Estimates, from a fitted model

# ML-estimated energy gap [electron volts]; ML-estimated bulk modulus K [GPa]; ML-estimated Debye θ [K]; ML-estimated thermal conductivity [W/m·K]
lead tin sulfide (Pb$_{0.3}$Sn$_{0.7}$S$_{0.92}$) is 1.05 37.4 205 0.61
GaP$_{0.02}$As$_{0.98}$ is 1.43 74 347 21.8
Ca2LaInS5 is 2.73 59 297 1.16
gallium platinum tin oxide (Ga$_{4}$Pt$_{0.1}$Sn$_{0.9}$O$_{7}$) is 3.97 90 383 3.54
NbP$_{2}$O$_{2}$ is 0.95 139 519 6.3
barium thulium sulfide (BaTm$_{2}$S$_{4}$) is 2.87 67 275 1.71
PrZn3P2.76Sb0.24 is 0.46 71 331 2.51
strontium magnesium chromium phosphide (Sr$_{6}$Mg$_{3}$CrP$_{8}$) is 0.94 53 320 1.43